Approximate values from a learned model for known or invented materials.

ML-r2SCAN meta-GGA run on hexagonal CsMgH₃ (space group P6₃/mmc), 300 K finished: κ_L (isotopically pure) = 6 W m-1 K-1
ML-r²SCAN+rVV10 run on MgSr2P2 (space group P-3m1), at 300 K finished: κ_L (isotopically pure) = 2.7 W m-1 K-1
ML-r2SCAN meta-GGA run on rhombohedral Sc₆TeO₁₂ (space group R3̄), temperature: 300 finished: isotopically pure average lattice thermal conductivity at 300 K (r2SCAN, BTE) = 7 W m-1 K-1
ML-r2SCAN meta-GGA run on monoclinic SiHf₂O₆ (space group P2₁/c) finished: isotopically pure average lattice thermal conductivity at 300 K (r2SCAN, BTE) = 7 W m-1 K-1
ML-r2SCAN meta-GGA run on tetragonal Be₆(BAs₄O₁₆)(AsO₄) (space group I4̄c2), 300 K finished: κ_L (isotopically pure) = 14 W m-1 K-1
ML-r2SCAN meta-GGA run on orthorhombic CuTaSe₃ (space group Pnma) finished: isotopically pure average lattice thermal conductivity at 300 K (r2SCAN, BTE) = 5 W m-1 K-1
ML-r2SCAN meta-GGA run on trigonal Li₃InO₃ (space group P3̄1c), 300 K finished: κ_L (isotopically pure) = 6 W m-1 K-1
ML-r²SCAN+rVV10 run on hexagonal Rb₃In₂Br₉ (space group P6₃/mmc), 300 K finished: κ_L (isotopically pure) = 0.29 W m-1 K-1